Machine-learning estimates, not calculations

crystal	space group	case	theory	remark	result
4H-SiC	-	Li–Si complex (Li_C–Si_C)	estimated HSE06	shallow levels aren't counted	transition level above valence band (-2/-3) 2.71 eV
monoclinic HfO2	P21/c	Ta on Hf's site next to interstitial Li	estimated HSE06	-	binding energy (positive if they attract) (Ta_Hf(-1) + Li_i(+1) → Ta_Hf–Li_i(0)) 0.57 eV
GaAs	-	Mo–Ni complex (Mo_Ga–Ni_Ga)	surrogate HSE06	-	binding energy (positive if they attract) (Fermi level at the valence band's top) 0.27 eV
alpha-Al2O3	-	vacancy–O complex (V_Al–O_i)	ML-predicted HSE06	-	binding energy (positive if they attract) (Fermi level at the conduction band's bottom) -1.02 eV
diamond cubic Si	Fd-3m	interstitial Cr next to interstitial H	ML-HSE06	-	binding energy (positive if they attract) (Fermi level at mid-gap) 1.16 eV
AlN	-	Ca–C complex (Ca_Al–C_i)	ML-estimated HSE06	shallow levels aren't counted	transition level above valence band (-1/-2) 4.19 eV
tetragonal rutile SnO2	-	vacancy–Cu complex (V_O–Cu_i)	ML-HSE06	shallow levels aren't counted	transition level above valence band (+3/+1) 1.76 eV
GaSb	-	Zr interstitial migration, singly positive	ML-r2SCAN	-	migration barrier 1.74 eV